BaAg₂ZrSe₄ (I4̄2m)
functional: ML-r²SCAN
ε_∞ (r2SCAN): 6.89

NiPdSi2 (Pmn21), (010) surface
functional: ML-r²SCAN
WF: 4.74 eV

Ir with Ca in solid solution (900 K)
functional: ML-r²SCAN
grain boundary segregation free energy: -1.46 eV

In0.3125Al0.4375Ga0.25As0.1875P0.8125/GaP on In0.5625Al0.4375P(001)
functional: ML-HSE06+SOC
remark: this method failed a lab check
electron barrier from the first layer into the second layer: -0.18 eV

europous bromide (Pbcn)
functional: ML-HSE06
estimated energy gap: 3.50 eV

rutile-type iridium(IV) oxide, Ir_O–O_Ir double antisite, charge: 0
functional: ML-r²SCAN
formation energy of a close antisite pair: 7.64 eV

Ca₅Ge₂As₆ (Pbam), calcium vacancy defect (v_Ca)
functional: ML-r2SCAN+rVV10 with HSE06 band edges
remark: further charges may be stable
(0/-) CTL above the VBM: 0.02 eV

Ca₃Ti₂O₇ (100) covered by Hf₂Si (101), coincidence cell 2
functional: ML-r2SCAN+rVV10
remark: this method failed a lab check
interface separation energy: 1.79 J/m²

YbOI (P4/nmm), iodine diffusion via vacancies, path: the easiest
functional: ML-r2SCAN+rVV10 on a learned potential's paths
activation energy for migration: 0.78 eV

RhSbS₃ (Pnma), rhodium-on-antimony antisite (Rh_Sb)
functional: ML-r2SCAN with HSE06 band edges
remark: further charges may be stable
(0/-) CTL above the VBM: 0.61 eV

Ge₂₅Sb₁₇Te₂₉Se₂₉ glass
functional: ML-r2SCAN+D3
remark: a learned potential made the glass
energy of formation per atom: -0.07 eV atom⁻¹

β-(AlₓGa₁₋ₓ)₂O₃ (x = 0.625)/β-Ga₂O₃ heterostructure on β-Al₀.₂₅In₀.₂₅Ga₁.₅O₃(010)
functional: an ML model of a dielectric-dependent hybrid+SOC
remark: this method failed a lab check
electron barrier from the first layer into the second layer: -1.25 eV